ML-r²SCAN+U gives the (0 0 1) Sn7(PO4)6 surface (space group P-1, no. 2) (from the bulk band edges) an ionization potential of 6.3 eV.
ML-HSE06 predicts that the (2 1 1) rubidium astatide surface (space group Pm-3m, no. 221) (from the bulk band edges) has an ionization potential of 5.3 eV.
ML-HSE06 gives the (3 0 -1) C6H6N2O4S surface (space group P21, no. 4) (from the bulk band edges) an ionization potential of 7.1 eV.
ML-HSE06 gives the (1 1 0) ScAlSO6 surface (space group P42nm, no. 102) (from the bulk band edges) an ionization potential of 8.7 eV.
ML-HSE06 predicts that the (0 1 -1) CsPdP2S6 surface (space group P-1, no. 2) (from the bulk band edges) has an ionization potential of 6.0 eV.
ML-HSE06 predicts that the (11-20) Mg4ZnTe5 surface (space group P3m1, no. 156) (from the bulk band edges) has an ionization potential of 6.1 eV.
ML-HSE06 gives the (0001) surface of GaAl4N5 (space group P3m1) (from the bulk band edges) an ionization potential of 6.3 eV.
ML-r²SCAN+rVV10 predicts that the (1 3 1) BaSn5Te6 surface (space group C2/m, no. 12) (from the bulk band edges) has an ionization potential of 4.0 eV.
ML-HSE06 predicts that the (1 1 3) SrScS2F surface (space group P4/nmm, no. 129) (from the bulk band edges) has an ionization potential of 5.8 eV.
ML-HSE06 predicts that the (10-10) Ba2H3Cl surface (space group P-3m1, no. 164) (from the bulk band edges) has an ionization potential of 4.4 eV.
ML-r²SCAN gives the (1 0 0) SnSiF6 surface (space group Fm-3m, no. 225) (from the bulk band edges) an ionization potential of 8.3 eV.
ML-r²SCAN+rVV10 gives the (1 0 0) CuTl2PSe2 surface (space group I-4m2, no. 119) (from the bulk band edges) an ionization potential of 4.5 eV.
ML-HSE06 predicts that the (1 0 1) Mg6Pb2Ge surface (space group P-42m, no. 111) (from the bulk band edges) has an ionization potential of 3.7 eV.
ML-HSE06 predicts that the (2-1-14) SrZrWO6 surface (space group P-31c, no. 163) (from the bulk band edges) has an ionization potential of 8.2 eV.
ML-r²SCAN predicts that the (11-20) ZnHfO3 surface (space group R-3, no. 148) (from the bulk band edges) has an ionization potential of 7.6 eV.
ML-r²SCAN+U gives the (1 0 0) Mn7Sn2S3O12 surface (space group Pnma, no. 62) (from the bulk band edges) an ionization potential of 5.3 eV.